crystal, space group, case, theory, remark, result
Sn2PtRh2, Cmc2_1, -, ML-DFT (r2SCAN), -, plasma energy 3.3 eV
ordered Y3ScZn2Te0.5Se1.5As4, P2_1, -, ML-r²SCAN+rVV10, -, enthalpy of formation -1.4 eV per atom
Na2Ti5O11, C2/m, -, ML-r²SCAN+U, -, shear modulus μ 49 GPa
Ga2Al5N7, Cm, Mg replacing Ga, ML-DD-RSH-CAM, further charges may be stable, (0/−1) thermodynamic transition level above the valence band edge 1.2 eV
CuMoHf, P4/nmm, -, ML-DFT (r2SCAN), -, predicted band-gap energy 0.0 eV
In2Nd3Na5O10, P-1, -, "ML-r²SCAN+rVV10, quasi-harmonic to first order", -, r²SCAN orientation-averaged coefficient of linear thermal expansion at 300 K 13 10⁻⁶/K
NpY2Cs2Se6, C2/m, -, ML-r²SCAN+rVV10, -, enthalpy of formation -1.9 eV per atom
AlAs0.0625Sb0.9375/CdS0.4375Se0.5625 on GaSb(001), -, -, ML-HSE06 with spin–orbit coupling, this method failed a lab check, valence band discontinuity ΔEv (positive if higher in the first layer) 1.3 eV
Hg2MgSe2S, Cmc2_1, (130) surface plane, an ML model of the study of adsorption in HSE06 (starting from r²SCAN+rVV10's structures), -, CO adsorption energy (HSE06) -0.3 eV
CaGe4Se5, Immm, "migration of the Ca vacancy, ion charge: 2, path: the easiest", ML-r²SCAN+rVV10 on a learned potential's paths, -, migration energy barrier 1.2 eV
Al2O3 with a Mo3Ni metal gate, -, -, ML-DFT (r2SCAN), a learned potential made the glass; this method failed a lab check, gate electrode EWF 4.1 eV
Ca4ZnO5, C2/m, "Zn on Ca's site, in the growth that favours it most", ML-r²SCAN with HSE06 band edges, further charges may be stable, formation energy ΔEf with the Fermi level at the center of the bandgap 0.4 eV
non-crystalline Ge16Se40Te44, -, -, ML-DFT (r2SCAN), a learned potential made the glass, static dielectric constant 17
a-SiO2/a-HfO2 interface with Ga–Nb oxide interlayer (cation ratio 50:50), -, -, ML-DFT (r2SCAN), a learned potential made the glass; this method failed a lab check; the HfO2 is largely crystalline, shift in threshold voltage 0.00 V
Cr4SiSe8, F-43m, (100) surface plane, ML-DFT (r2SCAN), -, surface formation energy 0.3 J/m²
MgAg6Li2, P4_2/mnm, (201) surface plane, ML-DFT (r2SCAN), -, work function φ 3.9 eV